Estimates, from a fitted model

Table. ML-estimated Young's modulus [GPa].
AlN0.5As0.5, 157
Y6BaAl7Mn2Ge4, 127
Be9Cu6Bi6P2, 96
Ba0.92Ni4Sb5.55Sn6.45, 111
Pt3C, 155
FeMn6Si6, 278
MgTb2Si2, 147
Cr3.27Pt0.73, 239
Cu0.4Ni0.6, 186
MgFe, 101
Al3La2Si2, 128
LiFeGe, 102
Ta2Ti2Nb3N3 (Fm-3m), 306
SbP3, 61
Ba6Ti2Si3SnC, 49.6
As8O3 (R-3m), 55
Zr2Ho2O7, 234
Nb1.41Fe1.59, 235
H8C5SZn2, 17.8
NiCoC2 (P4_2/mmc), 262
Zn3AsN, 130
Pt5Zn8, 150
Al5.9Fe0.1O7, 243
Rh3ErC, 200
Ti0.2Zr0.8B2, 523
Mo3Ge0.96Si0.04, 338
Ti5C3, 279
TmLi3Ge2O7, 125
KAlS2, 30.7
Nb2S3, 149
AuC2O, 28.0
AgPd2.83W0.15, 145